Estimated by a model fitted to DFT

Fm3̄m ZrB₁₂(100) grown on P6₃/mcm Ti₅Si₃(101̄0) / surrogate r2SCAN+rVV10 / ideal work of separation 4.6 J m⁻²
film of AgMg(110) on Y₂SiO₅(001) / surrogate r2SCAN+rVV10 (remark: this method failed a lab check: a work of adhesion's change between two substrates) / ideal work of separation 0.94 J m⁻²
P4₂/mnm SnO₂(110) grown on R3̄ MgTiO₃(011̄2) / surrogate r2SCAN+rVV10 / ideal work of separation 1.14 J m⁻²
I4/m Ti₄O₅(001) grown on P4₂/m PdS(100) / surrogate r2SCAN+rVV10 (remark: this method failed a lab check: work of separation) / ideal work of separation 2.12 J m⁻²
Cmcm ZrGe₂(021) grown on Pm3̄m ZrRu(100) / surrogate r2SCAN+rVV10 / ideal work of separation 3.92 J m⁻²
I4/mmm Mn₂Au(103) grown on P6̄m2 MoP(101̄0) / surrogate r2SCAN+rVV10 / ideal work of separation 2.85 J m⁻²
P3̄m1 MgCl₂(0001) grown on Ibam SiS₂(100) / surrogate r2SCAN+rVV10 / ideal work of separation 0.11 J m⁻²
P4/mbm Ta₃B₂(100) grown on Cc Cu₂SnS₃(010) / surrogate r2SCAN+rVV10 (remark: this method failed a lab check: work of separation) / ideal work of separation 3.14 J m⁻²
P6₃/mmc Mg(101̄0) grown on Fm3̄m SnF₃(111) / surrogate r2SCAN+rVV10 (remark: this method failed a lab check: work of separation) / ideal work of separation 1.4 J m⁻²
I4₁md NbP(103) grown on C2/m Nb₂Se(100) / surrogate r2SCAN+rVV10 / ideal work of separation 2.01 J m⁻²
film of La(001) on SrO-terminated SrTiO₃(001) / surrogate r2SCAN+rVV10 (remark: this method failed a lab check: a work of adhesion's change between two substrates) / ideal work of separation 1.07 J m⁻²
Cmcm Pd₃S(001) grown on Fddd BaAu₂P₄(001) / surrogate r2SCAN+rVV10 (remark: this method failed a lab check: work of separation) / ideal work of separation 2.18 J m⁻²
Pm3̄m YbHg(110) grown on Im3̄m Ta(110) / surrogate r2SCAN+rVV10 / ideal work of separation 2.66 J m⁻²
Fm3̄m Pt(100) grown on F4̄3m GaN(100) / surrogate r2SCAN+rVV10 (remark: this method failed a lab check: work of separation) / ideal work of separation 4.38 J m⁻²
P63/mmc Zr2InN(10-10) on P21/m HfSe3(001) / surrogate r2SCAN+rVV10 (remark: this method failed a lab check: work of separation) / ideal work of separation 1.45 J m⁻²
Pm3̄m NbO(100) grown on P4/nmm TaMoN(001) / surrogate r2SCAN+rVV10 / ideal work of separation 4.09 J m⁻²